Output of a DFT surrogate for real and hypothetical materials

Calculations on Ce9AlCo2Ge3S21 in #160 with ML-HSE06 hybrid DFT yield a predicted band gap of 1.96 eV.
With ML-r2SCAN meta-GGA, we obtain for Zn2SnO4 in P21 a ΔE_f of -1.69 eV/atom.
Calculations on interstitial N in C9H8N4 in P21 with ML-HSE06 hybrid DFT (remark: further charges may be stable) yield a charge-state transition level (-/0) referenced to the VBM of 2.57 eV.
With ML-HSE06 hybrid DFT, we obtain for Sn2TeS5 in P1 a predicted band gap of 1.71 eV.